Machine-learning estimates, not calculations

crystal; space group; case; functional; migration barrier [eV]
CSi; F4̄3m, cubic; diffusion of C-site Li via C vacancies, 3C, q = +1; ML-r²SCAN; 4.79
HfO2; Pca21; As migration by the interstitial mechanism, polar orthorhombic, charge +3; ML-estimated HSE06; 1.98